Machine-learning estimates, not calculations

| Crystal | Symmetry | System | Method | Remark | (0/+) defect level above the top of the valence band [eV] |
|---|---|---|---|---|---|
| diamond cubic Si | Fd-3m | O on Si's site next to interstitial Li | ML-estimated HSE06 | shallow levels aren't counted | 0.65 |
| InGaZnO4 | P2/m | K on Ga's site next to interstitial Co, an ordered alloy | estimated HSE06 | shallow levels aren't counted | 1.18 |